1. Li$_{2}$BaSi [I4mm], Li$_{i}$ migration, path: the easiest: ML-r2SCAN on a learned potential's paths migration barrier 0.22 eV
2. BaZnV2O7 [Pnma], Zn migration by the vacancy mechanism, charge: 2, path: the easiest: ML-HSE06 on a learned potential's paths migration barrier 1.19 eV
3. MgRhGa$_{2}$ [P2$_{1}$/c], Mg$_{i}$ migration, path: the easiest: ML-HSE06 on a learned potential's paths migration barrier 0.41 eV
4. Bi$_{24}$Ga$_{7}$AsO$_{48}$ [Cm], V$_{O}$ migration, ion charge: -2, path: the easiest: ML-r2SCAN on a learned potential's paths migration barrier 0.72 eV
5. Hf4Sn3C2O15 [I-4], O migration by the vacancy mechanism, charge: -2, path: the easiest: ML-r2SCAN on a learned potential's paths migration barrier 0.75 eV
6. Pm$_{2}$O$_{2}$(CN$_{2}$) [P$\bar{3}$m1], V$_{O}$ migration, ion charge: -2, path: the easiest: ML-HSE06 on a learned potential's paths migration barrier 0.59 eV
7. Sr$_{2}$SiO$_{4}$ (strontium orthosilicate) [P6$_{3}$22], V$_{Sr}$ migration, ion charge: 3, path: the easiest: ML-HSE06 on a learned potential's paths migration barrier 1.20 eV
8. Ag$_{2}$HgGeS$_{4}$ [I$\bar{4}$2m], V$_{Ag}$ migration, ion charge: 1, path: the easiest: ML-HSE06 on a learned potential's paths migration barrier 0.55 eV